Estimates, from a fitted model

For each compound: ML-estimated total thermal conductivity [W/(m K)]; ML-estimated bulk modulus [GPa]; ML-estimated Young's modulus [gigapascals]; ML-estimated formation enthalpy per atom [eV/atom]; ML-estimated volume per atom [Å³ per atom]
Ba6TlP14 | 1.15 39.2 58 -0.84 27
calcium bismuth antimonide (Ca4BiSb) | 1.64 40.0 62 -0.96 32
intermetallic PrCoHg | 6.2 71 64 -0.29 21
zinc tin arsenide (ZnSnAs14) | 1.52 43.6 63 -0.05 24
K2.6Cs0.4NdAs2S8 | 0.84 18.6 24.5 -1.07 28
LiGa5S8 | 2.81 45.4 60 -1.04 21
Ba2.94Ca0.06NiSb2O9 | 2.45 119 138 -2.38 14.0
Ca2.88Fe0.09Mn0.0291Cu0.0009Al2Si3O12 | 6.8 168 260 -3.40 10.4